Predictions of a model fitted to DFT for possibly hypothetical materials (not simulated directly).

| formula | space group | system | method | remark | result |
|---|---|---|---|---|---|
| WMoS4 | P-3m1 | As on W's site, in the growth that favours it most | ML-r2SCAN+rVV10 with HSE06 band edges | further charges may be stable | formation energy with Fermi level in mid gap 3.04 eV |
| tetragonal In(101)/tetragonal Mo3B2(100) | - | - | ML-r2SCAN+rVV10 | this method failed a lab check | work of separation 3.06 J/m² |
| amorphous SiO2/HfO2 with an oxide layer of 75% Na and 25% B | - | - | ML-r2SCAN | a learned potential made the glass; this method failed a lab check; the HfO2 is largely crystalline | threshold shift -1.374 V |
| O-terminated diamond(110) contacted by Ag3Sn | - | - | ML-r2SCAN | - | interface energy 1.94 J/m² |
| Cd(0001)/1L PtTe2 contact | - | - | ML-r2SCAN+rVV10 | - | unrelaxed work of separation 0.57 J/m² |
| Ti (titanium) | P6/mmm | dilute Al solute | ML-r2SCAN | - | heat of solution from its element -0.91 eV |
| Ba3SrY8Se16 | Cmcm | - | ML-r2SCAN+rVV10 | without LO-TO splitting | top optical phonon 239 cm⁻¹ |
| monolayer α-In2Se3 (octahedral In down) on NbN(100) | - | - | ML-r2SCAN+rVV10 with HSE06 band edges | this method failed a lab check | electron barrier -0.41 eV |
| Fm-3m Cu(110) on Aea2 Si2CN4(100) | - | - | ML-r2SCAN+rVV10 | this method failed a lab check | work of separation 1.39 J/m² |
| CsYF4 | Cmcm | - | ML-r2SCAN | - | mean electron mass 0.58 electron masses |
| Hf11As2Os8Ir3 | P-3m1 | - | ML-r2SCAN | - | bulk modulus 223 GPa |
| Pd(111) coating on MgTiO3(0001) | - | - | ML-r2SCAN+rVV10 | this method failed a lab check | work of separation 0.97 J/m² |
| Hf6NiRh5 | Immm | - | ML-r2SCAN | - | bulk modulus 186 GPa |
| ZrSiS/1L WSSe (Se side down) contact | - | - | ML-r2SCAN+rVV10 | - | unrelaxed work of separation 0.30 J/m² |
| amorphous Zn43S40Si11Ga6 oxide | - | - | ML-r2SCAN+rVV10 | a learned potential made the glass | Young's modulus 55 GPa |
| glassy Ti0.59Zr0.22Al0.15Te0.04O1.925 | - | - | ML-r2SCAN+rVV10 | a learned potential made the glass | formation energy -3.29 eV/atom |
| Ti9TeSe17 | P3m1 | neutral V_Ti, titanium-rich environment | ML-r2SCAN | - | defect formation energy 4.60 eV |
| tetragonal ZrO2(001) on an orthorhombic CaSO4(100) substrate | - | - | ML-r2SCAN+rVV10 with HSE06 band edges | - | valence offset (film less substrate) 0.30 eV |
| Ag2GeS3 | P21/c | - | ML-r2SCAN | without LO-TO splitting | top optical phonon 425 cm⁻¹ |
| hexagonal BaNiO3(10-10)/tetragonal BaTiO3(100), lattice match 2 | - | - | ML-r2SCAN+rVV10 | this method failed a lab check | work of separation 1.31 J/m² |
| Ta2Co2InSb | I-42d | at 300 K | ML-r2SCAN+rVV10 | - | isotopically pure lattice thermal conductivity 17.4 W/(m K) |
| Rh | Fm-3m | dilute Cr solute | ML-r2SCAN | - | heat of solution from its element -0.57 eV |
| Sr5Zr2N6 (1 1 -1) | C2/m | from the bulk band edges | ML-HSE06 | - | ionization potential 2.57 eV |
| FeSc2S4 (1 0 0) | C2/m | - | ML-r2SCAN | - | surface energy 0.51 J/m² |
| AgNbxSb1−xO3 (x = 0.5)/LaScO3 interface (substrate: SrHfO3(001)) | - | - | an ML model of a dielectric-dependent hybrid + spin-orbit coupling | this method failed a lab check | electron barrier from the first layer into the second 2.68 eV |
| CaNi2Y3 | P6/mmm | - | ML-r2SCAN | - | resistivity at 300 K 65 μΩ cm |
| Na4Mg3O5 | C2/c | - | ML-r2SCAN | - | mean electron mass 0.41 electron masses |
| P-62m Pt2Ge(10-10) on Cc Ga2Se3(010) | - | - | ML-r2SCAN+rVV10 with HSE06 band edges | this method failed a lab check | electron barrier 1.12 eV |
| Ge2Sb2Ga6 (1 0 -1) | P21/c | - | ML-r2SCAN+D4 | - | surface energy 0.65 J/m² |
| RbHfAsS | P21/m | - | ML-r2SCAN+rVV10 | without LO-TO splitting | top optical phonon 310 cm⁻¹ |
| Al5C3As | P63mc | Al vacancy, in the growth that favours it most | ML-r2SCAN with HSE06 band edges | further charges may be stable | formation energy with Fermi level in mid gap 2.61 eV |
| C28H30Cl4MgO8 | P-1 | - | ML-r2SCAN+rVV10 | - | mean electron mass 10.4 electron masses |